Estimates for ideal, clean interfaces

At the surrogate r2SCAN+rVV10 level, Fddd TiGe2(010) grown on Fm-3m Au(111) shows a work per unit area to separate the interface into two free surfaces of 2.38 J/m^2.
At the surrogate r2SCAN+rVV10 level, Fdd2 Sr3P4(100) grown on Cmcm SnSe(010) shows a work per unit area to separate the interface into two free surfaces of 0.68 J/m^2.
At the surrogate r2SCAN+rVV10 level, Pm-3m Ti3InN(100) grown on Fm-3m YPo(100) shows a work per unit area to separate the interface into two free surfaces of 1.24 J/m^2.
At the surrogate r2SCAN+rVV10 level, R-3m RbNdS2(0001) grown on P21/m V2O5(001) shows a work per unit area to separate the interface into two free surfaces of 0.61 J/m^2.